crystal; symmetry; system; theory; remark; transition level above valence band (+1/0) [eV]
Ag2YGdSe4; No. 35; Gd-site vacancy (V_Gd); ML-DFT-HSE06; further charges may be stable; 0.1